Machine-learning estimates, not calculations

ML-estimated r²SCAN+rVV10 gives the β′-TaRu (101)/cubic HfO2 (111) interface (remark: this method failed a lab check: work of separation) a work of separation of 2.17 J/m2.
ML-estimated r²SCAN+rVV10 predicts that the tetragonal CuGaS2 (110)/tetragonal InGaAs2 (100) [zincblende (110)] interface has a work of separation of 0.46 J/m2.
ML-estimated r²SCAN+rVV10 predicts that P-31c Ti3O(10-10) on Pnma Ni3B(001) has a work of separation of 4.87 J/m2.
ML-estimated r²SCAN+rVV10 gives the orthorhombic Ni2Ge (001)/hexagonal AlB2 (0001) interface a work of separation of 4.09 J/m2.
ML-estimated r²SCAN+rVV10 predicts that the hexagonal SrAs (10-10)/half-Heusler LiZnN (110) interface has a work of separation of 1.22 J/m2.
ML-estimated r²SCAN+rVV10 predicts that the CsCl-type SmRh (110)/cubic SrTiO3 (110) interface (remark: this method failed a lab check: work of separation) has a work of separation of 1.78 J/m2.
ML-estimated r²SCAN+rVV10 predicts that Fm-3m Rh(111) on P6/mmm YSi2(10-10) has a work of separation of 4.31 J/m2.
ML-estimated r²SCAN+rVV10 gives the bcc Cr (111)/rhombohedral NaInSe2 (01-12) interface (remark: this method failed a lab check: work of separation) a work of separation of 1.96 J/m2.
ML-estimated r²SCAN+rVV10 predicts that Pb (001) bonded to ThO2 (110) (remark: this method failed a lab check: a work of adhesion's change between two substrates) has a work of separation of 0.56 J/m2.
ML-estimated r²SCAN+rVV10 gives the rhombohedral Pt2Te3 (0001)/orthorhombic Cs2S3 (110) interface (remark: this method failed a lab check: work of separation) a work of separation of 0.24 J/m2.
ML-estimated r²SCAN+rVV10 predicts that Pnma NaMgF3(010) on 4H SiC(11-20) has a work of separation of 1.46 J/m2.
ML-estimated r²SCAN+rVV10 gives the tetragonal SrGa4 (112)/cubic CuI (110) interface (remark: this method failed a lab check: work of separation) a work of separation of 0.77 J/m2.
ML-estimated r²SCAN+rVV10 predicts that Pm-3m AuZn(100) on Fm-3m TbAs(100) has a work of separation of 1.55 J/m2.
ML-estimated r²SCAN+rVV10 gives the hexagonal Hf (10-11)/cubic YMg (110) interface a work of separation of 2.62 J/m2.
ML-estimated r²SCAN+rVV10 gives the monoclinic TiS3 (001)/rhombohedral Sb2TeSe2 (0001) interface a work of separation of 0.31 J/m2.
ML-estimated r²SCAN+rVV10 gives Pmmn TaNi3(100) on P6422 TaSi2(10-11) a work of separation of 4.25 J/m2.
ML-estimated r²SCAN+rVV10 gives the hexagonal WC (10-10)/β′-NbRu (111) interface a work of separation of 5.35 J/m2.
ML-estimated r²SCAN+rVV10 gives R-3m Sr2NBr(10-14) on R3m BaTiO3(11-20) a work of separation of 0.77 J/m2.
ML-estimated r²SCAN+rVV10 gives the B20 PdGa (100)/tetragonal Nb5Se4 (110) interface a work of separation of 1.36 J/m2.
ML-estimated r²SCAN+rVV10 predicts that the L21 Co2FeAl (100)/rocksaline MgMoN2 (10-12) interface (remark: this method failed a lab check: work of separation) has a work of separation of 4.01 J/m2.
ML-estimated r²SCAN+rVV10 gives the AlB2-type YSi2 (10-11)/face-centered cubic Ag (110) interface a work of separation of 1.59 J/m2.
ML-estimated r²SCAN+rVV10 predicts that the tetragonal NbAs (103)/tetragonal ZnGa2S4 (100) interface (remark: this method failed a lab check: work of separation) has a work of separation of 0.47 J/m2.
ML-estimated r²SCAN+rVV10 predicts that Ti (0001) bonded to Sc-ended ScB2 (11−21) (remark: this method has passed no lab check, and failed one on pairs that react) has a work of separation of 2.94 J/m2.
ML-estimated r²SCAN+rVV10 predicts that the cubic YP (100)/tetragonal KrF2 (101) interface (remark: this method failed a lab check: work of separation) has a work of separation of 4.4 J/m2.
ML-estimated r²SCAN+rVV10 gives the cubic LaNi2 (111)/orthorhombic FeAl3Si2 (001) interface a work of separation of 2.89 J/m2.
ML-estimated r²SCAN+rVV10 predicts that the cubic CoSi (100)/hexagonal Be (10-11) interface has a work of separation of 3.12 J/m2.
ML-estimated r²SCAN+rVV10 gives the TiSi2 (010) (Cmcm)/tetragonal TlInTe2 (110) interface (remark: this method failed a lab check: work of separation) a work of separation of 1.59 J/m2.
ML-estimated r²SCAN+rVV10 predicts that Ca (001) bonded to MoC (10−11) (remark: this method has passed no lab check, and failed one on pairs that react) has a work of separation of 2.4 J/m2.
ML-estimated r²SCAN+rVV10 gives the orthorhombic SrSn (010)/tetragonal TaO2 (101) interface a work of separation of 1.06 J/m2.
ML-estimated r²SCAN+rVV10 gives the oP10-CrB4 (001)/palmierite-type Ba3P2O8 (0001) interface (remark: this method failed a lab check: work of separation) a work of separation of 0.79 J/m2.
ML-estimated r²SCAN+rVV10 predicts that Al (111) bonded to BaF2 (111) (remark: this method failed a lab check: a work of adhesion's change between two substrates) has a work of separation of 0.51 J/m2.
ML-estimated r²SCAN+rVV10 gives Pm-3m BaSnO3(110) on C2/m Al2O3(100) a work of separation of 0.85 J/m2.